Estimates, from a fitted model

Columns: ML-estimated elastic modulus [GPa]; ML-estimated thermal conductivity [W/(m K)]
Cu2Ga0.03Ge0.97S3 78 2.0
Hg5Rh2 77 22
AsCo3N 211 9
TiN0.0097C0.9603 468 46
TiC0.8372Si0.0728 406 29
Ba0.42Ni4Sn2.92Sb9.08 107 14
Er0.01Mn2Al0.99B2 241 16
Zr2In8Ga5Mo2 139 15
HfI1.009Sn0.7Re0.3 [F-43m, no. 216] 69 1.3
Ru0.08In1.92Ge2O7 156 6.4
Nb8.09Co4.91 218 13
V3Rh(TiN)3 315 18
Sc0.69Dy1.31Si2O7 186 4.0
LuS4As 47.7 2.3
europium hafnate 239 2.8
Fe0.49Co0.51 225 160
Fe2Si2O7 172 7.5
Sm0.25Nd0.75 43.9 9
Ho2Ti3CoGe3C2 199 11
TiLa0.14Sb0.7315As0.0385 140 3.4
Y3Ag4In4 94 20
H2Zr3C2N3 215 15
Ti0.9Ta0.1 100 12
Ta2Ga9 150 17
Lu2Te3 58 1.9
Er3Si2 137 3.9
Ti0.65Nb0.022Ta0.088V0.24C 466 20
Ta1.26V6.74O0.02 115 19
Mn2SnTa2 213 6.7
HfTaTiNbCrC5 459 14
Nb1.8Co1.2 217 12
MnMoN2 316 22